Q: What does ML-r²SCAN give for Ag2CdSiSe4 in Pmn2_1, orthorhombic?
A: The mean lattice thermal conductivity with one isotope of each element at 300 K by the Boltzmann equation in r2SCAN is 0.53 W/(m K).